Estimates, from a fitted model

# ML-estimated band gap [eV]; ML-estimated thermal conductivity [W/mK]
Fe0.6Al0.4VO4: 2.08, 3.56
Na2Bi8S13: 0.97, 0.73
RbTi0.96Pd0.04Br3: 1.67, 0.67
Zn0.9Ga0.07P0.1S0.93: 2.98, 4.08
Cu(BO3)2: 2.32, 9.7
Gd3Cu2Sb3O14: 2.71, 3.24
Cs2Ce2Sb2Se9: 1.29, 0.55
In5.8Bi20.2S38: 1.12, 0.70
Ni3S5 (space group Pnma, No. 62): 0.40, 5.7
RbMoI3: 1.64, 0.55
NdNb2BO8: 4.14, 2.21
La0.95Y0.05OBiS2: 1.01, 1.70
Zn3AsN: 0.83, 3.43
EuZn2Ge0.12As1.88: 1.07, 2.84
Gd2Pt2S7: 1.21, 4.85
KSbTe2: 0.50, 0.80
Sn0.75Ca0.25B2O3F2: 4.99, 4.26
Ga1.6Sb0.4Se0.3: 0.67, 10.4
ScBiTe3: 0.26, 1.03
NaAl3Se5: 3.52, 1.66
K2Zn0.75Cd0.25GeSe4 (space group I-4, No. 82): 2.43, 0.82
VAuIF3: 1.81, 1.07
Si0.28Ge0.72 (space group P63/mmc, No. 194): 0.89, 23.6
Mg4.5CrB2Pb1.5O12: 2.69, 2.62